Rough figures, taken from calculations and perturbed at random

{"compound": "wurtzite ZnO", "space_group": "P63mc", "system": "Mg_Zn-V_Zn complex", "method": "approximate HSE06", "Fermi-level-dependent binding energy at the conduction band's bottom [eV]": 0.08}
{"compound": "4H-SiC", "system": "Si-on-C substitution adjacent to one F atom in an interstitial position", "method": "approximate HSE06", "transition level for +3/+1 relative to the VBM [eV]": 0.3}
{"compound": "zinc-blende CdTe", "system": "diffusing In interstitials [+1]", "method": "approximate r2SCAN", "hopping barrier for long-range diffusion (in all three dimensions) [eV]": 0.74}
{"compound": "quartz (SiO2)", "space_group": "P3221", "system": "extra Li atom between lattice sites with the C_O substitutional defect as its nearest neighbour", "method": "approximate HSE06", "remark": "the host may rearrange around C_O–Li_i(+3); C_O–Li_i(+3) may not be converged", "binding energy with the Fermi level at the valence band's top [eV]": -1.59}